Surrogate-model predictions for possibly hypothetical materials.

Formula; Space group; Case; Method; Remark; Result
Ga6RuSn2; No. 189; -; ML-r2SCAN; -; ω_p 5.12 eV
Al (111) [Fm-3m]/BaF2 (110) [Fm-3m] interface; -; -; ML-r2SCAN+rVV10 with HSE06 band edges; this method failed a lab check; electron Schottky barrier 2.27 eV
LuO6Sc3; No. 148; Lu_i, at the defect's most favorable μ limit; ML-r2SCAN with HSE06 band edges; further charges may be stable; midgap formation energy 0.02 eV
Hf6N9Ti2; No. 162; -; ML-r2SCAN; -; bulk modulus B_0 249 GPa
Sc11In6Ge4; I4/mmm; (110) surface; ML-r2SCAN; -; work function 4.02 eV
Ho3S6Y; No. 11; -; ML-r2SCAN; -; valence-band hole effective mass 0.73 m_e
Ge3Hf3NiP2Pd6; No. 65; -; ML-r2SCAN; without LO-TO splitting; highest phonon wavenumber at q = 0 (without LO–TO splitting) 369 1/cm
bilayer WCu2Se4; -; -; ML-r2SCAN+rVV10; this method failed a lab check; ideal work of separation 0.311 J/m2
Cs3O6PrSb2; No. 164; -; ML-r2SCAN+rVV10; 4f levels left out; estimated E_g 3.21 eV
Ba2Cu2KSc5Se11; No. 31; -; ML-r2SCAN; -; effective mass of electrons 0.87 m_e
Cu5In6Ir3Pt9Sc3; No. 166; -; ML-r2SCAN; -; ω_p 3.55 eV
Al3BaZn2; No. 191; -; ML-r2SCAN, quasi-harmonic to first order; -; average linear CTE at 300 K (r2SCAN) 18.7 ppm/°C
MoO12Sc3Y3; No. 2; H_i; ML-DD-RSH-CAM; further charges may be stable; (0/-) defect level above the top of the valence band 4.35 eV
AgInSnTe4; No. 82; N_Te; ML-HSE06; further charges may be stable; (0/-) defect level above the top of the valence band 0.14 eV
AuGa16P14Sb; No. 4; -; ML-r2SCAN; -; E_form -0.39 eV per atom
HgBe3F6; R3m; -; ML-r2SCAN+rVV10; -; valence-band hole effective mass 1.33 m_e
largely disordered BaV/amorphous ZrO2 interface; -; -; ML-r2SCAN; "a learned potential made the glass; this method failed a lab check"; effective metal work function 3.48 eV
amorphous aluminum lanthanum oxynitride (La/(Al+La) = 0.46, N/(N+O) = 0.31); -; -; ML-r2SCAN+rVV10; a learned potential made the glass; formation energy E_f -2.80 eV per atom
CdLi2O12P4; No. 62; -; ML-HSE06; -; ε_∞ 2.45
La4O12Zr3; No. 1; Al_La; ML-HSE06; further charges may be stable; (0/-) defect level above the top of the valence band 4.77 eV
C4H8N4O2; No. 2; diffusion of interstitial carbon, ion charge: 1, path: the easiest; ML-r2SCAN on a learned potential's paths; -; migration energy barrier 0.66 eV
Pd (001) bonded to Ta2O5 (111) (B-type pentoxide structure); -; -; ML-r2SCAN+rVV10; this method failed a lab check; work of separation W_sep 1.13 J/m2
O8PdSrV2; No. 164; -; ML-GW (G0W0 from r2SCAN); -; estimated E_g 3.39 eV
CsBe2NH2; Cmcm; -; ML-r2SCAN; -; valence-band hole effective mass 1.69 m_e
HfTaN2; I41/amd; neutral N vacancy, N-rich; ML-r2SCAN; -; formation energy 1.75 eV
CoF2 (100) [P42/mnm]/Si (111) [Fd-3m] stack; -; -; ML-r2SCAN+rVV10 with HSE06 band edges; -; VBO (CoF2 − Si) -2.52 eV
Al4CaO8Sr; No. 19; -; ML-r2SCAN+rVV10; -; bulk modulus B_0 100 GPa
WSi2 (001) [I4/mmm] deposited on InS (010) [Pnnm], lattice match 2; -; -; ML-r2SCAN+rVV10; this method failed a lab check; work of separation W_sep 1.76 J/m2
Ag4BaS3; No. 63; -; ML-r2SCAN+rVV10; -; E_form -0.71 eV per atom
AsGa2P; No. 160; neutral v_Ga, gallium-rich environment; ML-r2SCAN+rVV10; -; formation energy 4.10 eV
Sn0.64Sb0.2Si0.16 glass; -; -; ML-r2SCAN+rVV10; a learned potential made the glass; density (d) 5.74 g/cc
AsK2Li3P3; No. 147; diffusion of interstitial potassium, ion charge: 3, path: the easiest; ML-r2SCAN+rVV10 on a learned potential's paths; -; migration energy barrier 0.34 eV